Surrogate-model predictions

Formula  Theory  Remark  Interface separation energy [J/m2]
B20 PdGa(110) deposited on monoclinic InTaO$_4$(010)  estimated r2SCAN+rVV10  this method failed a lab check: work of separation  1.2
TiSi$_2$(021) [Cmcm] deposited on L12 NbIr$_3$(110)  estimated r2SCAN+rVV10  -  5.36
cubic MgPd(110) deposited on tetragonal Ni$_3$P(110)  estimated r2SCAN+rVV10  -  2.52
c-BN(110) deposited on HfO$_2$(010) [Pbca]  estimated r2SCAN+rVV10  -  1.57